Approximate values: calculated results with some random noise added.

If you need the Eb ((Zn_Cu–V_O)^• from Zn_Cu^• + V_O^×, > 0 is attractive) for a Zn–vacancy defect pair (Zn_Cu–V_O) in cuprite cuprous oxide, approximate DFT-r2SCAN gives 0.14 eV.
The approximate DFT-r2SCAN result for the Eb ((F_N–F_N)^•• from F_N^× + F_N^••, > 0 is attractive) of a F–F defect pair (F_N–F_N) in wurtzite gallium nitride (#186) is about 1.4 eV.
For Al on Zn's site next to Mg on Zn's site in InGaZnO4 (P2/m, an ordered alloy), the Eb (Fermi level at the valence band maximum, > 0 is attractive) at the approximate DFT-HSE06 level of theory is about 0.2 eV.
The Eb ((Ba_Hf–In_Hf)^× from Ba_Hf^• + In_Hf′, > 0 is attractive) that approximate DFT-r2SCAN assigns to a Ba–In defect pair (Ba_Hf–In_Hf) in monoclinic hafnium oxide (#14) (remark: the host may rearrange around Ba_Hf–In_Hf(0); the host may rearrange around Ba_Hf(+1); a lower state of Ba_Hf(+1) may be missing) is 0.8 eV.
Note on an Al–N defect pair (Al_Ge–N_O) in α-quartz germanium dioxide: Eb ((Al_Ge–N_O)′′ from Al_Ge′ + N_O′, > 0 is attractive) with approximate DFT-r2SCAN is about -1.80 eV.
